Machine-learning estimates, not calculations

Calculations on W migration by the vacancy mechanism in ZnS (space group F-43m) (zinc-blende, on Zn's site, paired with a vacancy of Zn, charge +2) with estimated r2SCAN yield a migration barrier of 2 eV.
Calculations on Ge-vacancy-assisted migration of Ge-site Ag in Ge (space group Fd-3m) (diamond-cubic, +1 charge state) with ML-predicted HSE06 yield a migration barrier of 0.99 eV.